Rough figures, taken from calculations and perturbed at random.

For a system consisting of the (Al_{Ga}–Va_{In}) defect complex in IGZO (P2/m, ordered alloy phase) (remark: Al_Ga–v_In can rearrange into a lower defect), the approximate hybrid DFT (HSE06) pairing energy (energy cost of separating the pair) for Fermi level at the conduction band minimum is about 0.37 eV.
The approximate r2SCAN+rVV10 with HSE06 band edges VBO (SnS relative to CaI2) for a calcium iodide/tin monosulfide van der Waals heterostructure (remark: this method failed a lab check: barrier for holes) is about 2.17 eV.
The approximate r2SCAN with HSE06 band edges prediction for the p-type SBH of crystalline Ru3Pt in contact with a-Al2O3, interfacial oxygen 4.5 nm⁻² (remark: a learned potential made the glass; doubtful) is 2.83 eV.
When the (Hf_{Si}–Cu_{i}) defect complex in quartz (silica) (P3_221) is treated with approximate hybrid DFT (HSE06), the pairing energy (energy cost of separating the pair) for Fermi level in the middle of the gap is about 0.21 eV.
Note on a Σ27(115) grain boundary in Cu with O in hole 1: grain boundary segregation energy per defect with approximate DFT (r2SCAN) is about -0.6 eV.
Property: dopant energy at the interface relative to that in bulk GaN; system: substitutional B on the Ga or In site at the In0.25Ga0.75N/GaN(0001) heterointerface (sheet concentration of 2.85×10¹⁴ atoms/cm²); approximate DFT (r2SCAN) value: about -0.7 eV.
Applied to the CdSe1−xTex (x = 0.125)/AlAs1−xSbx (x = 0.9375) heterojunction, (110) orientation, at the in-plane lattice constant of InAs (remark: this method failed a lab check: barrier for electrons), approximate HSE06 with spin–orbit coupling gives the CBO (AlAs0.0625Sb0.9375 relative to CdSe0.875Te0.125) as 1.1 eV.
With exchange and correlation described by approximate r2SCAN+rVV10 with HSE06 band edges, the VBO (CaFI relative to MgI2) for a magnesium iodide/CaFI van der Waals heterostructure (remark: this method failed a lab check: barrier for holes) is -0.4 eV.
Density functional theory with approximate r2SCAN+rVV10 with HSE06 band edges puts the n-type SBH for a tantalum arsenide (001) [I4_1md] contact to germanium monosulfide (100) [Pnma] (remark: this method failed a lab check: a barrier's change between two metals on one substrate) at 0.7 eV.
The grain boundary segregation free energy obtained with approximate DFT (r2SCAN) for N in the Ag matrix (T = 400 K) is about -0.50 eV.
Modelling MoSi2N4 monolayer contacted by arsenic (01-12) with approximate r2SCAN+rVV10, one finds that the ideal work of separation (unrelaxed) is about 0.1 J/m².
Question: For Cd in place of Al or Ga at the interface of Al0.25Ga0.75N on GaN(0001) (2.85×10¹⁴ per cm²), what is the dopant energy at the interface relative to that in bulk GaN in approximate DFT (r2SCAN)? Answer: -0.03 eV.
